{"formula": "non-crystalline Si₀.₇₈Al₀.₁₈B₀.₀₄O₁.₃₇₅N₀.₃₄₄", "xc": "ML-r2SCAN+rVV10", "remark": "a learned potential made the glass", "formation energy [eV per atom]": -2.53}
{"formula": "amorphous Ge4S72Te24", "xc": "ML-r2SCAN+rVV10", "remark": "a learned potential made the glass", "formation energy [eV per atom]": 0.09}
{"formula": "amorphous S oxynitride with 50% N", "xc": "ML-r2SCAN+rVV10", "remark": "a learned potential made the glass", "formation energy [eV per atom]": -0.83}
{"formula": "amorphous Fe84B12Co4", "xc": "ML-r2SCAN meta-GGA", "remark": "a learned potential made the glass", "formation energy [eV per atom]": 0.07}
{"formula": "amorphous Zr80Al10Si6Hf4 oxynitride with 11% N", "xc": "ML-r2SCAN+rVV10", "remark": "a learned potential made the glass", "formation energy [eV per atom]": -3.35}
{"formula": "non-crystalline Te₂₈Se₇₂", "xc": "ML-r2SCAN+rVV10", "remark": "a learned potential made the glass", "formation energy [eV per atom]": 0.10}
{"formula": "non-crystalline 92HfO₂-4ZrO₂-4SiO₂ (mol%)", "xc": "ML-r2SCAN+rVV10", "remark": "a learned potential made the glass", "formation energy [eV per atom]": -3.70}
{"formula": "amorphous Si-B-O-N (cation ratio Si:B = 81:19, N/(N+O) = 0.21)", "xc": "ML-r2SCAN+rVV10", "remark": "a learned potential made the glass", "formation energy [eV per atom]": -2.42}
{"formula": "non-crystalline Ge₃₆Se₄₈Te₁₆", "xc": "ML-r2SCAN+rVV10", "remark": "a learned potential made the glass", "formation energy [eV per atom]": -0.12}
{"formula": "non-crystalline 29.4B₂O₃-32.2SiO₂-28CaO-10.5Al₂O₃ (mol%)", "xc": "ML-r2SCAN+rVV10", "remark": "a learned potential made the glass", "formation energy [eV per atom]": -2.93}
{"formula": "amorphous Si17Te72Se11", "xc": "ML-r2SCAN+rVV10", "remark": "a learned potential made the glass", "formation energy [eV per atom]": 0.00}
{"formula": "amorphous Fe46Co44B10", "xc": "ML-r2SCAN meta-GGA", "remark": "a learned potential made the glass", "formation energy [eV per atom]": 0.05}
{"formula": "non-crystalline 63.4ZrO₂-24.2La₂O₃-12.4BaO (mol%)", "xc": "ML-r2SCAN+rVV10", "remark": "a learned potential made the glass", "formation energy [eV per atom]": -3.67}
{"formula": "amorphous Sb50Ge50", "xc": "ML-r2SCAN+rVV10", "remark": "a learned potential made the glass", "formation energy [eV per atom]": 0.16}
{"formula": "non-crystalline 28.2Ga₂O₃-46.2ZnO-25.6SnO₂ (mol%)", "xc": "ML-r2SCAN+rVV10", "remark": "a learned potential made the glass", "formation energy [eV per atom]": -1.81}
{"formula": "non-crystalline Ge₂₅As₂₆Sb₁₄S₃₅", "xc": "ML-r2SCAN+rVV10", "remark": "a learned potential made the glass", "formation energy [eV per atom]": -0.07}
{"formula": "non-crystalline Si₂₄B₁₀C₄₀N₂₆ (density 2.898 g/cm³)", "xc": "ML-r2SCAN+rVV10", "remark": "a learned potential made the glass", "formation energy [eV per atom]": -0.20}
{"formula": "amorphous Te84C16 at 2.301 g/cm³", "xc": "ML-r2SCAN+rVV10", "remark": "a learned potential made the glass", "formation energy [eV per atom]": 0.28}
{"formula": "non-crystalline 66.3TiO₂-28.4TeO₂-5.3Nb₂O₅ (mol%)", "xc": "ML-r2SCAN+rVV10", "remark": "a learned potential made the glass", "formation energy [eV per atom]": -2.65}
{"formula": "non-crystalline 45Ga₂O₃-34Nb₂O₅-21La₂O₃ (mol%)", "xc": "ML-r2SCAN+rVV10", "remark": "a learned potential made the glass", "formation energy [eV per atom]": -2.72}
{"formula": "non-crystalline Si₃₃Ge₂₇Te₂₂S₁₈", "xc": "ML-r2SCAN+rVV10", "remark": "a learned potential made the glass", "formation energy [eV per atom]": -0.04}
{"formula": "non-crystalline Si₀.₆₆B₀.₂₆La₀.₀₈O₀.₆₉₇N₀.₇₅₅", "xc": "ML-r2SCAN+rVV10", "remark": "a learned potential made the glass", "formation energy [eV per atom]": -1.90}
{"formula": "non-crystalline Ti₆₈N₂₇Zr₅", "xc": "ML-r2SCAN meta-GGA", "remark": "a learned potential made the glass", "formation energy [eV per atom]": -0.90}
{"formula": "non-crystalline 56SiO₂-44HfO₂ (mol%)", "xc": "ML-r2SCAN+rVV10", "remark": "a learned potential made the glass", "formation energy [eV per atom]": -3.25}
{"formula": "non-crystalline Zr₀.₈₉Sr₀.₁₁O₁.₀₈₇N₀.₅₃₅", "xc": "ML-r2SCAN+rVV10", "remark": "a learned potential made the glass", "formation energy [eV per atom]": -2.94}
{"formula": "amorphous In61Sb39 oxide", "xc": "ML-r2SCAN+rVV10", "remark": "a learned potential made the glass", "formation energy [eV per atom]": -1.72}
{"formula": "non-crystalline 54.1CaO-25.8Al₂O₃-20.1SiO₂ (mol%)", "xc": "ML-r2SCAN+rVV10", "remark": "a learned potential made the glass", "formation energy [eV per atom]": -3.26}
{"formula": "non-crystalline 65.9ZrO₂-11.7La₂O₃-22.3TiO₂ (mol%)", "xc": "ML-r2SCAN+rVV10", "remark": "a learned potential made the glass", "formation energy [eV per atom]": -3.65}
{"formula": "non-crystalline C₇₃B₂₇ (density 2.504 g/cm³)", "xc": "ML-r2SCAN+rVV10", "remark": "a learned potential made the glass", "formation energy [eV per atom]": 0.49}
{"formula": "non-crystalline 32.5Ta₂O₅-42.4PbO-25.2GeO₂ (mol%)", "xc": "ML-r2SCAN+rVV10", "remark": "a learned potential made the glass", "formation energy [eV per atom]": -2.43}
{"formula": "amorphous Ba80Na14Fe6 oxide", "xc": "ML-r2SCAN+rVV10", "remark": "a learned potential made the glass", "formation energy [eV per atom]": -2.59}
{"formula": "non-crystalline Fe₃₉Se₆₁", "xc": "ML-r2SCAN+rVV10", "remark": "a learned potential made the glass", "formation energy [eV per atom]": -0.30}